ML-r²SCAN gives tetragonal Nb2V2W2Ag in I4/mmm, tetragonal a resistivity ρ at 300 K of 25.5 μΩ cm.
ML-r2SCAN+rVV10 gives tetragonal K2MnOs2O7 (0 0 1) in P-421m, tetragonal an E_vac − E_VBM of 2.28 eV.
ML-r2SCAN+rVV10 on a learned potential's paths predicts that interstitial Sb (Sb(i)) diffusion in rhombohedral Si3Al2Sb6 in R-3m, rhombohedral (path: the easiest) has an Em of 0.43 eV.
ML-r²SCAN gives cubic Ba2YHfO6 in Fm-3m, cubic an estimated band-gap energy of 0.00 eV.
ML-r2SCAN+rVV10 predicts that C11H15S5O2 in P-1 has an electron effective mass of 5.7 mₑ.
ML-r2SCAN+rVV10 gives Rb4Bi2S in C2/m a modulus of rigidity (G) of 7.8 GPa.
ML-r²SCAN predicts that monoclinic CaLa2GeS2 (0 1 0) in Cm, monoclinic has a work function φ of 2.91 eV.
ML-r²SCAN gives cubic LiPdZr in F-43m, cubic a modulus of rigidity (G) of 20.2 GPa.
ML-r2SCAN+rVV10 predicts that tetragonal Zn2SiTe4 (1 0 3) in P-42m, tetragonal has an E_vac − E_VBM of 5.28 eV.
ML-r2SCAN+U gives Ni3ThO5 in Cm an estimated band-gap energy of 2.49 eV.
ML-r²SCAN predicts that Ge0.61Te0.39 glass (remark: a learned potential made the glass) has a static dielectric constant of 28.4.
ML-RPBE gives orthorhombic La2Pd3Mg2 (1 1 2) in Cmcm, orthorhombic a RPBE adsorption energy of H of -0.44 eV.
ML-r2SCAN+U gives NaCaYMoO6 in P21 an electron effective mass of 3.2 mₑ.
ML-r²SCAN predicts that cubic Ru4AlSi3 in Im-3m, cubic has an E_f of -0.74 eV per atom.
ML-r2SCAN+rVV10 with HSE06 band edges gives 1L-ZrSe2/Re(0001) (remark: this method failed a lab check) a barrier height ΦBn of 0.30 eV.
ML-r2SCAN+rVV10 gives tetragonal zirconium(IV) chloride (ZrCl4) in I41/a, tetragonal (at 300 K) a monoisotopic lattice thermal conductivity of 0.91 W/mK.